Estimated by a model fitted to DFT

Task: estimate the ML-predicted HSE06 result for a complex of an interstitial carbon atom and a silver-for-gallium substitution (Cᵢ–Ag_Ga) in gallium nitride (GaN).
Answer: Eb ((Ag_Ga-Cᵢ) (q = 0) formed from Ag_Ga (q = -1) + Cᵢ (q = +1), isolated defects minus complex) 2.5 eV

Q: What does estimated HSE06 give for Al on C's site next to Al on C's site in 4H-SiC in P63mc?
A: The Eb ((Al_C-Al_C) (q = 0) formed from Al_C (q = 0) + Al_C (q = 0), isolated defects minus complex) is 0.99 eV.